Properties predicted by machine learning

1. cesium actinium neptunium selenide (Cs3Ac2NpSe6) (C2/m): ML-r²SCAN + SOC CB spin-splitting coefficient α 0.000 eV Å
2. cesium potassium iodide (Cs5KI6) (C2/m): ML-r²SCAN + SOC CB spin-splitting coefficient α 0.000 eV Å